Machine-learning estimates, not calculations

When Ni replacing a Hf atom paired with a Sn atom occupying a Hf site in m-HfO2 is calculated with ML-HSE06, the charge-conserving binding energy for Ni_Hf(+1) + Sn_Hf(0) → Ni_Hf–Sn_Hf(+1) is 0.1 eV.